These calculated values have been blurred a little, so none is exact

- GaSb (space group F-43m), interstitial He carrying total charge 0, zinc-blende: approximate HSE06 migration barrier (in all three dimensions) 0.39 eV
- zircon, ZrSiO4, Ga(i)^+1: approximate r2SCAN migration barrier (along [0 0 1]) 0.25 eV
- Ge (space group Fd-3m), P_Ge with a neighbouring V_Ge with charge -2, diamond-cubic, unpaired electrons: 1: approximate r2SCAN (remark: At the lowest form or the saddle a carrier is only weakly bound, and spreads over much of the supercell) hopping barrier for long-range diffusion (in all three dimensions) 0.86 eV
- Cu2O, diffusing Pd interstitials, q = 0, cuprite: approximate HSE06 migration barrier (in all three dimensions) 0.06 eV
- TiO2 (space group I41/amd), +4 state of mobile interstitial Zr, anatase: approximate HSE06 long-range migration barrier (in all three dimensions) 2.78 eV
- SnO (space group P4/nmm), palladium migration by the interstitial mechanism, tetragonal, charge 0: approximate r2SCAN rate-limiting migration barrier (within the (0 0 1) plane) 0.68 eV
- ZnSe (space group F-43m), K_i^+1, zinc-blende: approximate r2SCAN hopping barrier for long-range diffusion (in all three dimensions) 0.97 eV
- GaN (space group P63mc), B interstitial with charge +1, wurtzite: approximate HSE06 migration barrier (within the (0 0 1) plane) 1.08 eV
- YF3 (space group Pnma), O_int^-2, orthorhombic: approximate HSE06 long-range migration barrier (within the (1 0 0) plane) 0.7 eV
- SiC (space group P63mc), Zr_int in charge state +4, 4H: approximate r2SCAN hopping barrier for long-range diffusion (within the (0 0 1) plane) 1.98 eV
- InP (space group F-43m), vacancy-assisted Al on In sites (with V_In) with charge -3, zinc-blende: approximate HSE06 hopping barrier for long-range diffusion (in all three dimensions) 2.35 eV
- fcc Rh, Co_Rh-V_Rh pair: approximate r2SCAN hopping barrier for long-range diffusion (in all three dimensions) 1.38 eV